1. amorphous indium-silicon-selenium (18 at.% In, 17 at.% Si and 65 at.% Se): ML-r2SCAN+rVV10 (remark: a learned potential made the glass) formation energy -0.46 eV/atom